Output of a DFT surrogate for possibly hypothetical materials.

Q: What does ML-DFT-r2SCAN give for PtYbGe (Pnma)?
A: The Debye characteristic temperature is 235 K.

Task: estimate the ML-r2SCAN+rVV10 result for BiRa3I3 (Pm-3m).
Answer: predicted band-gap energy (incl. SOC) 0.6 eV